ML estimates for possibly hypothetical materials (not first-principles results).

(001)-oriented tetragonal MgZn$_4$Pt$_3$ surface (I4/mmm, tetragonal) by ML-r²SCAN → workfunction 3.87 eV
a-Si–Ta–Mg–O–N (32.4 at.% Si, 1.8 at.% Ta, 1.4 at.% Mg, 51.5 at.% O and 12.9 at.% N) by ML-r²SCAN (remark: a learned potential made the glass) → formation energy per atom (ΔE$_f$) -2.46 eV/atom
RuAl(110)/antifluorite-type Li$_2$O(110) by ML-r2SCAN+rVV10 (remark: this method failed a lab check) → separation work 1.34 J/m2
(001)-oriented orthorhombic Ga$_4$PdTe surface (Pnma, orthorhombic) by an ML model of the study of adsorption in HSE06+D4 (starting from r2SCAN's structures) → HSE06-D4 adsorption energy of OH -0.10 eV
hexagonal EuHg$_7$P$_{16}$ (P$\bar{6}$m2, hexagonal) by ML-r2SCAN+rVV10 → bulk modulus B$_0$ 37.6 GPa
orthorhombic MnNi$_5$ (Cmmm, orthorhombic) by ML-r²SCAN → shear modulus G 101 GPa
orthorhombic GdMgCoSi$_6$ (Pmma, orthorhombic) by ML-r²SCAN → E$_f$ -0.30 eV/atom
a-GeTeSe (atomic ratio Ge:Te:Se = 26:49:25) by ML-r2SCAN+rVV10 (remark: a learned potential made the glass) → dens. 5.01 g/cm³
trigonal CaAl$_2$SiN$_4$ (P3$_1$21, trigonal) by ML-HSE → estimated energy gap 4.68 eV
(10$\bar{1}$0)-oriented hexagonal CaTi$_5$Zn$_3$ surface (P6$_3$/mcm, hexagonal) by ML-r²SCAN → workfunction 3.51 eV
monoclinic Li$_2$Ti$_2$O$_5$ (lithium dititanate) (C2/m, monoclinic), (001)-oriented surface by ML-r²SCAN → ionization potential 6.36 eV
Mo(110) on C(111) (diamond structure) by ML-r2SCAN+rVV10 (remark: this method failed a lab check) → separation work 2.91 J/m2